Machine-learning estimates, not calculations

1. 4H-SiC, vacancy-mediated Ta diffusion on the Si sublattice, q=+2: ML-estimated DFT (r2SCAN) migration barrier 4.68 eV
2. zinc-blende ZnSe, vacancy-mediated Ag diffusion on the Zn sublattice, q=-2: ML-predicted DFT (r2SCAN) migration barrier 1.32 eV
3. bulk 2H-WS2, Cr_i diffusion, q=+3: ML-predicted DFT (r2SCAN) migration barrier 1.24 eV
4. zinc-blende AlAs, vacancy-mediated Ta diffusion on the Al sublattice, q=-1: estimated DFT (r2SCAN) migration barrier 2.12 eV
5. polar orthorhombic HfO2, Lu_i diffusion, q=+3: ML-estimated DFT (r2SCAN) migration barrier 2.46 eV
6. zinc-blende GaAs, Hf_i diffusion, q=+1: ML-DFT (r2SCAN) migration barrier 1.87 eV
7. Si3N4 (space group P63/m), Sb migration by the interstitial mechanism, β-phase, charge -1: surrogate DFT (r2SCAN) migration barrier 0.31 eV
8. tetragonal ZrO2, Ni_i diffusion, q=0: estimated DFT (r2SCAN) migration barrier 1.24 eV